Rough figures, taken from calculations and perturbed at random.

With approximate r²SCAN+rVV10 with HSE06 band edges, the n-type Schottky barrier height for MoN (10-10) on top of V2Se9 (110) (remark: this method failed a lab check: a barrier's change between two metals on one substrate) is about 0.58 eV.
Estimated n-type Schottky barrier height for Sc3InN (111) on top of Sb2TeSe2 (0001) (remark: this method failed a lab check: a barrier's change between two metals on one substrate) (approximate r²SCAN+rVV10 with HSE06 band edges): -0.5 eV.
In this work, the n-type Schottky barrier height for a film of Ir (001) on wurtzite-structured AlN (11−20) at the approximate r²SCAN+rVV10 with HSE06 band edges level is about 2.96 eV.
For Nb5Te4 deposited on CdZnTe2 (110) (remark: this method failed its lab check), the n-type Schottky barrier height at the approximate r²SCAN with HSE06 band edges level of theory is 0.57 eV.
Method: approximate r²SCAN+rVV10 with HSE06 band edges; property: n-type Schottky barrier height; structure: Bi3Se4 (0001) on top of ZnSnF6 (01-12) (remark: this method failed a lab check: a barrier's change between two metals on one substrate); value: 0.04 eV.
The n-type Schottky barrier height obtained with approximate r²SCAN with HSE06 band edges for Ta2Si deposited on GaN (10-10) (remark: this method failed its lab check) is 0.68 eV.
The entry for 1L-PbI2 supported on Ag (100) (remark: this method failed a lab check: a barrier's change between two contacts, against spectra) records the approximate r²SCAN+rVV10 with HSE06 band edges n-type Schottky barrier height as -0.46 eV.
According to approximate r²SCAN with HSE06 band edges, the n-type Schottky barrier height for Sr deposited on Si (001) equals about 0.19 eV.
[approximate r²SCAN+rVV10 with HSE06 band edges] The n-type Schottky barrier height for RuAl (111) on top of SrCu2O2 (100) (remark: this method failed a lab check: a barrier's change between two metals on one substrate) is about 1.06 eV.
Next is a film of Ag (001) on B-type pentoxide-structured Nb2O5 (110), where approximate r²SCAN+rVV10 with HSE06 band edges puts the n-type Schottky barrier height at about 0.57 eV.
The entry for Ta2Si deposited on Si (001), with segregated Hf (remark: this method failed its lab check) records the approximate r²SCAN with HSE06 band edges n-type Schottky barrier height as 0.54 eV.
The approximate r²SCAN+rVV10 with HSE06 band edges prediction for the n-type Schottky barrier height of NiAl (110) on top of cubic GaN (110) (remark: this method failed a lab check: a barrier's change between two metals on one substrate) is 0.9 eV.
With the approximate r²SCAN with HSE06 band edges functional, the n-type Schottky barrier height for FeB4 deposited on 4H-SiC (0001) (remark: this method failed its lab check) works out to about 0.2 eV.
Density functional theory with approximate r²SCAN+rVV10 with HSE06 band edges puts the n-type Schottky barrier height for a film of W (110) on rock salt-structured NaF (110) at 2.9 eV.
The approximate r²SCAN with hybrid band edges functional places the conduction band offset (Nb0.9Hf0.1O2.45 relative to GaN) for a GaN channel with an a-Nb0.9Hf0.1O2.45 dielectric (remark: a learned potential made the glass; this method failed a lab check: barrier for electrons) at about 1.25 eV.
In approximate r²SCAN with HSE06 band edges, the n-type Schottky barrier height associated with VGe2 deposited on diamond (111) (remark: this method failed its lab check) is 3.88 eV.
The n-type Schottky barrier height for ScB2 deposited on InAlAs2 (001) (remark: this method failed its lab check), according to approximate r²SCAN with HSE06 band edges, is 0.78 eV.
